Dy2Te4SO14 [P-1, triclinic]; ML-r2SCAN (remark: 4f levels left out); r2SCAN gap without SOC: 4.06 eV
Na4Al3Pb3O12Br [P-43n]; ML-r2SCAN; r2SCAN gap without SOC: 2.59 eV